{"formula": "Sc5SbSe4", "sg": "I4/mmm", "xc": "ML-r²SCAN+rVV10", "plasma frequency ω_p [eV]": 4.51}
{"formula": "Ni6Zn2B", "sg": "Fm-3m", "xc": "ML-r²SCAN+rVV10", "plasma frequency ω_p [eV]": 3.37}
{"formula": "Be3Pd2B", "sg": "P3", "xc": "ML-r²SCAN", "plasma frequency ω_p [eV]": 4.01}
{"formula": "OYBiAs", "sg": "R3m", "xc": "ML-r²SCAN+rVV10", "plasma frequency ω_p [eV]": 4.09}
{"formula": "La6Os2Cl3F3", "sg": "P-1", "xc": "ML-r²SCAN+rVV10", "plasma frequency ω_p [eV]": 0.97}
{"formula": "RuTi2Si2", "sg": "C2/m", "xc": "ML-r²SCAN", "plasma frequency ω_p [eV]": 2.39}
{"formula": "Mg3MoB8", "sg": "P6/mmm", "xc": "ML-r²SCAN", "plasma frequency ω_p [eV]": 4.32}
{"formula": "Sc4Ge3Se", "sg": "Cmcm", "xc": "ML-r²SCAN", "plasma frequency ω_p [eV]": 2.90}